Predictions of a model fitted to DFT (not calculations)

compound	symmetry	method	optical polarizability [Å³ per formula unit]
Cu3CoAl2O6	C2/m	ML-HSE06	16.5